Rough figures, taken from calculations and perturbed at random

We ran approximate HSE06 on migration of interstitial calcium in Ga2O3 [C2/m] (β-phase, charge +2) and found that its hopping barrier for long-range diffusion (along [0 1 0]) is 0.69 eV.
We ran approximate r2SCAN on Sb(i)(+1) in C (diamond-cubic, unpaired electrons: 2) (remark: The final single points moved r2SCAN's barrier by +0.16 eV, so it depends on the k-points, or on which electronic state a run finds; If the spin changes on the way, to 0 unpaired electrons, the barrier in r2SCAN could be as low as 5.20 eV; If the spin changes on the way, to 0 unpaired electrons, the barrier in HSE06 could be as low as 5.27 eV) and found that its kinetic barrier to long-range diffusion (in all three dimensions) is 5.8 eV.
We ran approximate HSE06 on substitutional S on the O sublattice diffusing with a O vacancy, q = +2 in TiO2 (anatase) and found that its migration barrier (in all three dimensions) is 1.95 eV.
When Ta atom at an interstitial site, q = +5 in SnO2 (rutile) is calculated with approximate r2SCAN (remark: r2SCAN's barrier changed by -0.42 eV from the smaller supercell to the larger, so it may not be converged in the cell's size; The lowest form's or the saddle's largest moves, in the smaller cell and then in HSE06, add up to over 0.8 Å, so HSE06's value is less sure), the migration energy (along [1 0 0]) is 1.49 eV.
When Mg substituting Pt and migrating via a Pt vacancy in Pt [Fm-3m] (fcc) is calculated with approximate r2SCAN, the migration energy (in all three dimensions) is 1.03 eV.
When diffusing In interstitials in charge state +1 in bulk 2H-WSe2 is calculated with approximate r2SCAN (remark: r2SCAN's barrier changed by -0.24 eV from the smaller supercell to the larger, so it may not be converged in the cell's size), the activation energy for migration (within the (0 0 1) plane) is 1.46 eV.
When N hopping via vacancies in GaAs [F-43m] (zinc-blende, on As's site, paired with a vacancy of As, charge -1) is calculated with approximate r2SCAN (remark: The lowest form's or the saddle's largest moves, in the smaller cell and then in HSE06, add up to over 0.8 Å, so HSE06's value is less sure), the long-range migration barrier (in all three dimensions) is 2.19 eV.
When the -1 state of Au(i) in HfZrO4 [Pc] (ordered ferroelectric) is calculated with approximate HSE06 (remark: In r2SCAN a form with the displaced host atom further from the guest, or the host further rearranged, lies up to 0.1 eV below the lowest compact form), the hopping barrier for long-range diffusion (along [1 0 0]) is 0.93 eV.
When Zn in interstitial configuration in charge state +2 in SiC (4H) is calculated with approximate r2SCAN, the energy barrier for diffusion (excluding formation) (within the (0 0 1) plane) is 1.45 eV.
We ran approximate r2SCAN on La_int in the +3 charge state in SrTiO3 (tetragonal) (remark: In r2SCAN a form with the displaced host atom further from the guest, or the host further rearranged, lies up to 0.8 eV below the lowest compact form) and found that its rate-limiting migration barrier (in all three dimensions) is 2.17 eV.
When Br_int with charge +1 in zinc-blende ZnS is calculated with approximate r2SCAN, the kinetic barrier to long-range diffusion (in all three dimensions) is 0.39 eV.
We ran approximate r2SCAN on Mn migration by the interstitial mechanism in AlN [P63mc] (wurtzite, charge +1) (remark: The lowest form's or the saddle's largest moves, in the smaller cell and then in HSE06, add up to over 0.8 Å, so HSE06's value is less sure; At the highest saddle the closed shell isn't the lowest electronic state; If the spin changes on the way, to 4 unpaired electrons, the barrier in r2SCAN could be as low as 0.92 eV; If the spin changes on the way, to 4 unpaired electrons, the barrier in HSE06 could be as low as 0.72 eV; If the spin changes on the way, to 2 unpaired electrons, the barrier in r2SCAN in the smaller cell could be as low as 1.69 eV) and found that its energy barrier for diffusion (excluding formation) (within the (0 0 1) plane) is 2.86 eV.
We ran approximate HSE06 on migration of interstitial tin in HfO2 [P21/c] (monoclinic, charge +4) and found that its hopping barrier for long-range diffusion (within the (-1 0 2) plane) is 2.65 eV.
We ran approximate HSE06 on the -5 state of Ga substituting Ge and migrating via a Ge vacancy in rutile GeO2 (remark: The guest and the vacancy have formal charges of one sign, so they may repel, and be kept together only by the definition) and found that its migration barrier (along [1 -1 0]) is 2.99 eV.
We ran approximate HSE06 on F interstitial in the -1 charge state in SnO [P4/nmm] (tetragonal) and found that its migration barrier (within the (0 0 1) plane) is 0.21 eV.
When interstitial In [+1] in BN [P63/mmc] (hexagonal) is calculated with approximate HSE06, the migration barrier (within the (0 0 1) plane) is 0.23 eV.
We ran approximate HSE06 on interstitially diffusing Mo in charge state +2 in CaF2 [Fm-3m] (fluorite-type) (remark: r2SCAN's barrier changed by -0.50 eV from the smaller supercell to the larger, so it may not be converged in the cell's size; The program warned of excitonic_instability at the lowest form or on the highest hop, so an electronic state may not be the lowest; At the highest saddle the closed shell isn't the lowest electronic state; If the spin changes on the way, to 2 unpaired electrons, the barrier in r2SCAN in the smaller cell could be as low as 3.77 eV; If the spin changes on the way, to 4 unpaired electrons, the barrier in r2SCAN could be as low as 2.74 eV; If the spin changes on the way, to 4 unpaired electrons, the barrier in HSE06 could be as low as 2.74 eV) and found that its rate-limiting migration barrier (in all three dimensions) is 3.94 eV.
We ran approximate r2SCAN on Be in interstitial configuration [+2] in GaP (zinc-blende) and found that its migration barrier (in all three dimensions) is 0.9 eV.
When the +4 state of interstitial Ge in crystalline InGaZnO4, with Ga and Zn ordered in rows is calculated with approximate HSE06 (remark: In r2SCAN a form with the displaced host atom further from the guest, or the host further rearranged, lies up to 0.9 eV below the lowest compact form), the migration barrier (along [0 1 0]) is 1.43 eV.
We ran approximate HSE06 on the -1 state of N interstitial in MgO [Fm-3m] (rock-salt) and found that its rate-limiting migration barrier (in all three dimensions) is 1.42 eV.
When Sc_La bound to a nearest-neighbour La vacancy with charge -3 in La2O3 [P-3m1] (hexagonal) is calculated with approximate r2SCAN, the activation energy for migration (within the (0 0 1) plane) is 1.82 eV.
When interstitial Fe [+3] in Al2O3 [R-3c] (corundum, unpaired electrons: 1) is calculated with approximate r2SCAN (remark: 1 of the search's elastic bands or relaxations gave no result, which could hide a lower path; If the spin changes on the way, to 3 unpaired electrons, the barrier in r2SCAN in the smaller cell could be as low as 3.35 eV; If the spin changes on the way, to 5 unpaired electrons, the barrier in r2SCAN could be as low as 2.87 eV; In HSE06 the form with 5 unpaired electrons is 0.38 eV lower, and its own barrier is 2.80 eV), the kinetic barrier to long-range diffusion (along [0 0 1]) is 3.61 eV.
When Ti migration by the interstitial mechanism in Y2O3 [Ia-3] (bixbyite, charge +2, unpaired electrons: 2) is calculated with approximate HSE06, the long-range migration barrier (in all three dimensions) is 1.88 eV.
We ran approximate HSE06 on migration of interstitial carbon in ZnSe [F-43m] (zinc-blende, charge +2) and found that its activation energy for migration (in all three dimensions) is 0.44 eV.
When the 0 state of interstitial Si in YOF [R-3m] (rhombohedral) is calculated with approximate HSE06 (remark: In r2SCAN a form with the displaced host atom further from the guest, or the host further rearranged, lies up to 0.4 eV below the lowest compact form; In r2SCAN the search met a form with two or more host atoms on other elements' sites, 1.7 eV under the path's top), the rate-limiting migration barrier (within the (0 0 1) plane) is 0.77 eV.